monoclinic LiAl5Se8 [C2, no. 5] / ML-r2SCAN / distance to the next conduction band 0.3 eV
monoclinic Cs3LaBi2Se6 [C2/m, no. 12] / ML-r²SCAN+rVV10 / distance to the next conduction band 0.5 eV
Cs4RbK3Cl8 [R-3m] / ML-r²SCAN+rVV10 / distance to the next conduction band 0.5 eV
monoclinic TlInSe2O8F2 [C2/m, no. 12] / ML-r2SCAN / distance to the next conduction band 1.7 eV
orthorhombic Nb2O5 [Cmcm, no. 63] / ML-r2SCAN / distance to the next conduction band 0.1 eV
triclinic Al9In4Te16Se3 [P-1, no. 2] / ML-r²SCAN+rVV10 / distance to the next conduction band 0.1 eV
triclinic C9H21Cl2N3OPt [P-1, no. 2] / ML-r²SCAN+rVV10 / distance to the next conduction band 0.2 eV
BaLiMg3ScSe7 [Pna21] / ML-r²SCAN+rVV10 / distance to the next conduction band 0.0 eV
triclinic ReCO4N3H6 [P-1, no. 2] / ML-r²SCAN+rVV10 / distance to the next conduction band 0.0 eV
monoclinic MgAlTaO5 [P21/c, no. 14] / ML-r2SCAN / distance to the next conduction band 0.1 eV
orthorhombic K4Ag2BiP [Pmc21, no. 26] / ML-r2SCAN / distance to the next conduction band 0.2 eV
tetragonal FrPb(BF4)Br2 [P-4m2, no. 115] / ML-r2SCAN / distance to the next conduction band 0.4 eV
orthorhombic Sr2CaBi2 [Ibam, no. 72] / ML-r²SCAN+rVV10 / distance to the next conduction band 0.3 eV
triclinic Pb26H30N8O6S2 [P-1, no. 2] / ML-r²SCAN+rVV10 / distance to the next conduction band 0.3 eV
rhombohedral Ag2TlBiBr6 [R-3, no. 148] / ML-r²SCAN+rVV10 / distance to the next conduction band 0.2 eV
orthorhombic LaSbSnSeS2 [Cmcm, no. 63] / ML-r2SCAN / distance to the next conduction band 0.1 eV
tetragonal Ag2SeO3 [I4/mmm, no. 139] / ML-r²SCAN+rVV10 / distance to the next conduction band 0.8 eV
tetragonal Rb5Tm4Si4O16F [I-4, no. 82] / ML-r2SCAN / distance to the next conduction band 0.7 eV
monoclinic Tl2NpLi2S4 [C2/m, no. 12] / ML-r2SCAN / distance to the next conduction band 0.2 eV
Cs2GeCl4 [C2/m] / ML-r²SCAN+rVV10 / distance to the next conduction band 0.4 eV
orthorhombic Nd3InS6 [Pnnm, no. 58] / ML-r2SCAN / distance to the next conduction band 0.2 eV
tetragonal ordered Rb0.5K0.5LiO [P4/nmm, no. 129] / ML-r²SCAN+rVV10 / distance to the next conduction band 1.0 eV
C10H10OW [P-1] / ML-r²SCAN+rVV10 / distance to the next conduction band 0.1 eV
triclinic ScTeI7 [P-1, no. 2] / ML-r²SCAN+rVV10 / distance to the next conduction band 0.0 eV
Sr2Si5N8 [Cc] / ML-r²SCAN+rVV10 / distance to the next conduction band 0.4 eV
Sr2Ag2TeSeF2 [P4mm] / ML-r2SCAN / distance to the next conduction band 1.4 eV
triclinic CH7I5O3 [P-1, no. 2] / ML-r²SCAN+rVV10 / distance to the next conduction band 0.2 eV
rhombohedral RbCaBr3 [R-3, no. 148] / ML-r²SCAN+rVV10 / distance to the next conduction band 1.0 eV
NbCu2Te4IO12 [P-1] / ML-r2SCAN / distance to the next conduction band 0.1 eV
C10H9FBr4OS [P-1] / ML-r²SCAN+rVV10 / distance to the next conduction band 0.1 eV
MnZn2BF4 [I-42m] / ML-r²SCAN+rVV10 / distance to the next conduction band 2.8 eV
rhombohedral ordered MgSe0.5S0.5 [R-3m, no. 166] / ML-r2SCAN / distance to the next conduction band 2.1 eV